Surrogate-model predictions

With surrogate HSE06, we obtain for a nearest-neighbor pair of a V_O vacancy and zinc replacing a zirconium atom in monoclinic ZrO2 (remark: shallow levels aren't counted) a +2/0 level below the conduction band minimum of 4.32 eV.

With ML-estimated r2SCAN, we obtain for the Cr interstitial in charge state +2 in SiC in P63mc (4H) a hopping barrier for long-range diffusion of 3.16 eV.

With ML-predicted HSE06, we obtain for a cobalt interstitial beside zinc replacing an indium atom in CuAu-I ordered InGaAs2 (an ordered alloy) a binding energy (attraction positive) for Zn_In(-1) + Co_i(+2) → Zn_In–Co_i(+1) of 0.8 eV.

With ML-estimated HSE06, we obtain for Zr on the Al site beside a Br atom occupying an O site in α-Al2O3 a charge-neutral pair binding energy of 1.83 eV.